melt-quenched amorphous Ca0.41B0.33Si0.26O1.43 / ML-r2SCAN+rVV10 (remark: a learned potential made the glass) / mass density 2.66 g/cm3
melt-quenched amorphous P0.45Ba0.4Zr0.15O1.82 / ML-r2SCAN+rVV10 (remark: a learned potential made the glass) / mass density 4.31 g/cm3
amorphous Hf72Si28 oxynitride with 11% N / ML-r2SCAN+rVV10 (remark: a learned potential made the glass) / mass density 7.62 g/cm3
melt-quenched amorphous Hf0.12As0.06Te0.82 / ML-r2SCAN+rVV10 (remark: a learned potential made the glass) / mass density 5.98 g/cm3
amorphous Co70Ge20Ti10 / ML-DFT (r2SCAN) (remark: a learned potential made the glass) / mass density 8.28 g/cm3
melt-quenched amorphous Al0.56Sn0.03P0.41 / ML-DFT (r2SCAN) (remark: a learned potential made the glass) / mass density 3.46 g/cm3
melt-quenched amorphous Ti0.83Ta0.09Y0.08O2 / ML-r2SCAN+rVV10 (remark: a learned potential made the glass) / mass density 4.54 g/cm3
melt-quenched amorphous aluminum yttrium silicon oxynitride (Y/(Al+Y+Si) = 0.38, Si/(Al+Y+Si) = 0.15, N/(N+O) = 0.5) / ML-r2SCAN+rVV10 (remark: a learned potential made the glass) / mass density 4.00 g/cm3
a-Ti0.42Zr0.39Y0.19 / ML-DFT (r2SCAN) (remark: a learned potential made the glass) / mass density 5.33 g/cm3
melt-quenched amorphous Al0.67K0.24P0.09O1.35 / ML-r2SCAN+rVV10 (remark: a learned potential made the glass) / mass density 2.57 g/cm3
melt-quenched amorphous In0.58Si0.22Mg0.2O1.51 / ML-r2SCAN+rVV10 (remark: a learned potential made the glass) / mass density 5.31 g/cm3
a-Fe0.63Zr0.06Ga0.05P0.26 / ML-DFT (r2SCAN) (remark: a learned potential made the glass) / mass density 6.88 g/cm3